Estimated by a model fitted to DFT

{"compound": "fcc Ag(110) with a cubic NdB6(111) overlayer", "method": "estimated r2SCAN+rVV10", "work of separation [J/m²]": 1.41}
{"compound": "rhombohedral CsGeI3(11-20) with a fcc Ni(111) overlayer", "method": "estimated r2SCAN+rVV10", "remark": "this method failed a lab check: work of separation", "work of separation [J/m²]": 1.29}
{"compound": "hexagonal Zr(10-11) with a tetragonal MoSi2(001) overlayer", "method": "estimated r2SCAN+rVV10", "work of separation [J/m²]": 4.07}
{"compound": "cubic ZrRu(110) with a cubic Nb3Sn(110) overlayer", "method": "estimated r2SCAN+rVV10", "work of separation [J/m²]": 3.96}